# Estimates from a network trained on simulations for real and hypothetical materials

Mn3VGa25Mo3Pt [P-3m1]
functional: ML-DFT (r2SCAN)
bulk resistivity at room temperature: 70 μΩ-cm

SrHfTi3PtO11 [P1], Hf vacancy (V_{Hf})
functional: ML-hybrid DFT (HSE06)
remark: further charges may be stable
trap level Et − Ev (+/0): 0.7 eV

film of Ag (111) on Sc-terminated ScB2 (11−21)
functional: ML-r²SCAN+rVV10
remark: this method failed a lab check
reversible work per unit area to separate the interface into two free surfaces: 1.9 J/m²

crystalline TaYN2 on a HfO2 substrate
functional: ML-DFT (r2SCAN)
remark: a learned potential made the glass; this method failed a lab check
effective work function (EWF): 3.7 eV

TaIr3Au2 [P-3m1], (0001) surface
functional: ML-DFT (r2SCAN)
surface energy σ: 1.0 J/m²

anti-bixbyite Mg3P2 (110) on top of cubic BAs (110)
functional: ML-r²SCAN+rVV10 with HSE06 band edges
VBM of the film relative to the substrate: -1.5 eV

ErMg2GaN3 [R-3m]
functional: ML-DFT (r2SCAN)
shear modulus: 92 GPa

Cr [Im-3m], dilute Ru solute
functional: ML-DFT (r2SCAN)
ΔH_sol (elemental solute reference): 0.4 eV

ordered Mg0.25Zn0.75O [Cm], Cl atom occupying an O lattice site (Cl_{O})
functional: ML-r²SCAN with HSE06 band edges
remark: further charges may be stable
trap level Et − Ev (+/0): 3.0 eV

Sr4AgInO6 [Cmcm], N atom occupying an O lattice site (N_{O})
functional: ML-hybrid DFT (HSE06)
remark: further charges may be stable
trap level Et − Ev (0/-): 1.4 eV

Mn3Ir2Pd [P2/m], (10-1) slab
functional: ML-DFT (r2SCAN)
WF: 4.4 eV

amorphous Ge30Sb10Te44Se16
functional: an ML model of a learned potential
density (d): 5.3 g cm⁻³

SrMg2Cd4Hg2S9 [P1], N atom occupying a S lattice site (N_{S}), growth conditions giving the lowest defect formation energy
functional: ML-r²SCAN with HSE06 band edges
remark: further charges may be stable
formation energy with the Fermi level at midgap: 3.8 eV

interface of PbZrO3 with PbHfO3 (substrate: GdScO3(001))
functional: an ML model of a dielectric-dependent hybrid with spin–orbit coupling
remark: this method failed a lab check
VBM of the first layer relative to the second layer: 0.1 eV

Pa5Te3H5Se2F5 [Cmmm]
functional: ML-r²SCAN+rVV10
free-carrier plasma frequency: 0.7 eV

LaY3Hf3SiN10 [Cmc21]
functional: ML-DFT (r2SCAN)
electron effective mass m*: 0.8 m₀